Surrogate-model predictions for possibly hypothetical materials.

Compound	Functional	Gibbs energy of GB segregation [eV]
Co alloyed with Sc (T = 900 K)	ML-r2SCAN	-0.76
Pd alloyed with Pb (T = 900 K)	ML-r2SCAN	-0.31
H in Ag at 600 K	ML-r2SCAN	0.00
B in Ti at 450 K	ML-r2SCAN	-0.44
Ru alloyed with C (T = 550 K)	ML-r2SCAN	-1.08
Co alloyed with Cl (T = 900 K)	ML-r2SCAN	-1.21
Pd in Rh at 500 K	ML-r2SCAN	-0.24
Pd alloyed with Y (T = 700 K)	ML-r2SCAN	-0.42